formula & space group & case & functional & remark & result \\
\hline
As2GeSe5 & C2 & - & ML-r²SCAN+rVV10 & - & predicted band gap 1.1 eV \\
anatase-structured TiO2(001)–Pd(001) interface & - & - & ML-r²SCAN+rVV10 & this method failed a lab check & work of separation (WoS) 1.4 J/m^2 \\
BaGe4Rh2S6 & Pbca & - & ML-DFT (r2SCAN) & without LO-TO splitting & ω_max(Γ) 409 cm-1 \\
O7Ra2SrTi2 & P-43n & - & ML-hybrid DFT (HSE06) & - & predicted band gap 3.7 eV \\
Ga2La2Rh3 & Cmcm & - & ML-DFT (r2SCAN) & - & bulk modulus K 108 GPa \\
amorphous Ti86Zn14 oxide & - & - & ML-r²SCAN+rVV10 & a learned potential made the glass & mass density (ρ) 4.1 g/cm^3 \\
InKO8Rh4 & F-43m & - & ML-DFT (r2SCAN) & - & E_f -1.1 eV/atom \\
amorphous Cu66In7N27 (at.%) & - & - & ML-DFT (r2SCAN) & a learned potential made the glass & mass density (ρ) 6.6 g/cm^3 \\
ML WSSe (Se side down) in contact with Tl(10-10) & - & - & ML-r²SCAN+rVV10 & - & rigid work of separation 0.4 J/m^2 \\
Mg2O3Sr & Cmc21 & Vac_O center & ML-DD-RSH-CAM & further charges may be stable & (0/+) thermodynamic transition level above the valence band edge 4.8 eV \\
WN(10-10) [P-6m2]/HfSe3(001) [P21/m] contact & - & - & ML-r²SCAN+rVV10 with HSE06 band edges & this method failed a lab check & E_c − E_F at the interface 0.3 eV \\
Cu2O4Ru & P4322 & - & ML-DFT (r2SCAN) & - & κ_L (avg., isotopically pure, 300 K, r2SCAN-BTE) 9 W/(m·K) \\